Surrogate-model predictions

ML-predicted r2SCAN+rVV10 predicts that a film of monoclinic Co2Al9(101) on hcp Lu(0001) has an ideal work of separation (W_sep) of 3.37 J m-2.
ML-predicted r2SCAN+rVV10 gives a film of L12 NbIr3(110) on tetragonal Zr5Te4(100) an ideal work of separation (W_sep) of 3.54 J m-2.
ML-predicted r2SCAN+rVV10 predicts that a film of α-Cr2O3(01-12) on vacancy-ordered double perovskite Cs2ZrCl6(100) has an ideal work of separation (W_sep) of 0.29 J m-2.
ML-predicted r2SCAN+rVV10 predicts that P-3m1 Ti2O(10-10) on Pm-3m CsCl(100) (remark: this method failed a lab check: work of separation) has an ideal work of separation (W_sep) of 0.93 J m-2.
ML-predicted r2SCAN+rVV10 gives a film of rhombohedral MgTiO3(0001) on orthorhombic SrCO3(100) an ideal work of separation (W_sep) of 1.23 J m-2.
ML-predicted r2SCAN+rVV10 predicts that a film of rhombohedral Ti2O3(11-20) on tetragonal NiF2(100) (remark: this method failed a lab check: work of separation) has an ideal work of separation (W_sep) of 2.3 J m-2.
ML-predicted r2SCAN+rVV10 predicts that a film of rock-salt MgO(100) on rock-salt LuN(100) has an ideal work of separation (W_sep) of 0.64 J m-2.
ML-predicted r2SCAN+rVV10 gives a film of rhombohedral LaCuO3(11-20) on cubic LiBr(110) (remark: this method failed a lab check: work of separation) an ideal work of separation (W_sep) of 1.01 J m-2.
ML-predicted r2SCAN+rVV10 predicts that Pm-3m NdHg(110) on C2/m Sc2Si2O7(110) (remark: this method failed a lab check: work of separation) has an ideal work of separation (W_sep) of 0.99 J m-2.
ML-predicted r2SCAN+rVV10 gives a film of hexagonal MoC(10-10) on rhombohedral SnSb2Te4(0001) (remark: this method failed a lab check: work of separation) an ideal work of separation (W_sep) of 0.59 J m-2.
ML-predicted r2SCAN+rVV10 gives a film of orthorhombic Hf3AlN(001) on orthorhombic Ag3Sn(001) an ideal work of separation (W_sep) of 2.33 J m-2.
ML-predicted r2SCAN+rVV10 gives a film of orthorhombic Cu3Ge(100) on orthorhombic Mo2C(010) an ideal work of separation (W_sep) of 3.81 J m-2.
ML-predicted r2SCAN+rVV10 predicts that a film of double perovskite Ca3WO6(001) on cubic MgAl2O4(100) has an ideal work of separation (W_sep) of 2.61 J m-2.
ML-predicted r2SCAN+rVV10 predicts that a film of monoclinic Co2Al9(001) on rock-salt MgO(100) (remark: this method failed a lab check: work of separation) has an ideal work of separation (W_sep) of 1.31 J m-2.
ML-predicted r2SCAN+rVV10 predicts that a film of antiperovskite Ti3AlN(100) on fluorite CaF2(110) (remark: this method failed a lab check: work of separation) has an ideal work of separation (W_sep) of 0.81 J m-2.
ML-predicted r2SCAN+rVV10 predicts that the Ti-terminated 211 MAX-type Ti2SC(0001)/Al3Sc(111) interface (remark: this method has passed no lab check, and failed one on pairs that react) has a separation work of 3.49 J m-2.
ML-predicted r2SCAN+rVV10 gives Ibam Ti6Ge5(010) on Fm-3m Ir(100) an ideal work of separation (W_sep) of 5.22 J m-2.
ML-predicted r2SCAN+rVV10 gives a film of fcc Au(111) on hexagonal Li3As(0001) (remark: this method failed a lab check: work of separation) an ideal work of separation (W_sep) of 1.16 J m-2.
ML-predicted r2SCAN+rVV10 gives a film of tetragonal MoSi2(101) on orthorhombic BaH2(100) (remark: this method failed a lab check: work of separation) an ideal work of separation (W_sep) of 1.48 J m-2.
ML-predicted r2SCAN+rVV10 predicts that Fm-3m Pb(100) on Fm-3m SrSe(100) (remark: this method failed a lab check: work of separation) has an ideal work of separation (W_sep) of 0.43 J m-2.
ML-predicted r2SCAN+rVV10 predicts that a film of cubic CoSi(111) on cubic PbSe(100) (remark: this method failed a lab check: work of separation) has an ideal work of separation (W_sep) of 1.7 J m-2.
ML-predicted r2SCAN+rVV10 predicts that the olivine-type BeAl2O4(100)/AgMg(110) interface (remark: this method failed a lab check: a work of adhesion's change between two substrates) has a separation work of 1.97 J m-2.
ML-predicted r2SCAN+rVV10 predicts that a film of tetragonal Ti5Te4(110) on rock-salt TbAs(100) has an ideal work of separation (W_sep) of 0.67 J m-2.
ML-predicted r2SCAN+rVV10 gives a film of cubic HfC(100) on trigonal Ho2O2Se(01-11) (remark: this method failed a lab check: work of separation) an ideal work of separation (W_sep) of 1.05 J m-2.
ML-predicted r2SCAN+rVV10 predicts that a film of γ′-Cu3Al(100) on bcc Mo(110) has an ideal work of separation (W_sep) of 4.05 J m-2.
ML-predicted r2SCAN+rVV10 predicts that a film of cubic Lu2O3(110) on orthorhombic Mg2SiO4(010) has an ideal work of separation (W_sep) of 1.77 J m-2.
ML-predicted r2SCAN+rVV10 predicts that I41/amd Sn(101) on C2/m NbSb2(10-1) has an ideal work of separation (W_sep) of 0.95 J m-2.
ML-predicted r2SCAN+rVV10 predicts that the rhombohedral MoB2-type MoB2(01−12)/Rh(111) interface (remark: this method has passed no lab check, and failed one on pairs that react) has a separation work of 4.34 J m-2.
ML-predicted r2SCAN+rVV10 predicts that the sinoite-type Si2N2O(110)/Mg(0001) interface (remark: this method failed its lab check) has a separation work of 1.61 J m-2.
ML-predicted r2SCAN+rVV10 gives a film of monoclinic Lu2WO6(101) on rhombohedral Ga2O3(01-12) an ideal work of separation (W_sep) of 2.19 J m-2.
ML-predicted r2SCAN+rVV10 gives P4/mbm Ta3B2(110) on C2/c Y2SiO5(20-1) (remark: this method failed a lab check: work of separation) an ideal work of separation (W_sep) of 1.8 J m-2.
ML-predicted r2SCAN+rVV10 predicts that a film of bcc Ta(110) on orthorhombic Ag2BaSnSe4(010) (remark: this method failed a lab check: work of separation) has an ideal work of separation (W_sep) of 2.4 J m-2.